# ML estimates for real and hypothetical materials (not first-principles results)

We ran ML-DFT (r2SCAN) on the (0001) trigonal Ti<sub>5</sub>IrZn<sub>4</sub> surface (P-3m1) and found that its adsorption energy of H by r2SCAN is -0.82 eV. When the (0001) surface of Mg6PtIn (R-3m) is calculated with an ML model of the study of adsorption in HSE06 (starting from r2SCAN's structures), the adsorption energy of CO by HSE06 is -0.49 eV. When the (20-1) triclinic BaSc<sub>4</sub>Zn<sub>2</sub>Si<sub>6</sub>O<sub>21</sub> surface (P1) is calculated with an ML model of the study of adsorption in HSE06 (starting from r2SCAN's structures), the adsorption energy of OH by HSE06 is 1.83 eV. We ran ML-RPBE on the (110) surface of Rh2ZnCr (Fm-3m) and found that its adsorption energy of CO by RPBE is -1.72 eV.